Wherever a method is named below, the value is a machine-learned estimate of what it would give, not a calculation or measurement. Some random noise has been added.

The entry for Li at an interstitial site at the plane of contact between Ca5Ge3 and Si(001) (remark: an idealized interface) records the ML-predicted r2SCAN bulk-to-interface segregation energy as -0.3 eV.
Property: interface segregation energy (referenced to the dopant inside the semiconductor, negative if the best interface site attracts it); system: N on the Si sublattice in the interfacial region of TaSi2/SiGe(110) (remark: an idealized interface); ML-predicted r2SCAN value: about -2.1 eV.
Here the solute segregation energy (energy with the dopant at its preferred interface site less that with it in the semiconductor) for substitutional In on the Ge site sitting between the TiSi film and the Ge(111) surface (remark: an idealized interface) is given by ML-predicted r2SCAN as -1.01 eV.
With exchange and correlation described by ML-predicted r2SCAN, the segregation energy (negative when the best interface site is more stable than a site inside the semiconductor) for interstitial Mn at the interface that SiGe(001) forms with LaSi2 (remark: an idealized interface) is -1.3 eV.
We report the ML-predicted r2SCAN segregation energy (final minus initial energy as the dopant leaves the semiconductor interior for the best interface site) for one Cl atom in an interstitial position at an interface site in the BaGe/Si(111) stack (remark: an idealized interface) as -6.5 eV.
For the best-site segregation energy of substitutional Sb at an interface site in the VSi2/Ge(110) stack (remark: an idealized interface), ML-predicted r2SCAN yields -1.4 eV.
For interstitial N at an interface site in the YGe (CrB type)/SiGe(110) stack (remark: an idealized interface), the segregation energy (minimum dopant energy over interface sites minus its energy within the semiconductor) expected from ML-predicted r2SCAN is about -2.75 eV.
Note on an interstitial Pd atom sitting between the Ni2In3 (relaxed from COD 1538148) film and the Si(001) surface (remark: an idealized interface): segregation energy (energy change on moving the dopant from inside the semiconductor to its most stable interface site) with ML-predicted r2SCAN is about -2.0 eV.
Turning to a single Ge atom replacing Si at the interface of K on Si(001) (remark: an idealized interface), the ML-predicted r2SCAN segregation energy amounts to -0.2 eV.
Applied to one As atom in place of a host Si atom placed at the V3Ge-on-Si(001) interface (remark: an idealized interface), ML-predicted r2SCAN gives the segregation energy as -0.6 eV.
Question: For a single Se atom replacing Si in the interfacial region of Y2In (relaxed from COD 1539401)/Si(001) (remark: an idealized interface), what is the bulk-to-interface transfer energy (dopant energy at the best interface site minus that in the semiconductor) in ML-predicted r2SCAN? Answer: about -2.86 eV.
The short answer is that the ML-predicted r2SCAN segregation energy per dopant atom for an interface between Nb3Rh and Si(001) containing Al at a site normally held by Si (remark: an idealized interface) is -1.1 eV.
Our ML-predicted r2SCAN estimate of the bulk-to-interface transfer energy (dopant energy at the best interface site minus that in the semiconductor) for a single Cl interstitial placed at the amorphous Ga0.7La0.3O1.5-on-Si(001) interface (remark: an idealized interface; a learned potential made the glass) is about -6.32 eV.
What does ML-predicted r2SCAN give for the best-site segregation energy of Cl at an interstitial site at the plane of contact between Nb and Ge(111) (remark: an idealized interface)? -3.50 eV.
The dopant segregation energy that ML-predicted r2SCAN assigns to C substituting for Si at the interface of AuCu3 on Si(001) (remark: an idealized interface) is about -0.20 eV.
What does ML-predicted r2SCAN give for the segregation energy (negative when the best interface site is more stable than a site inside the semiconductor) of a single Pt interstitial sitting between the Ru film and the Si(111) surface (remark: an idealized interface)? -1.83 eV.
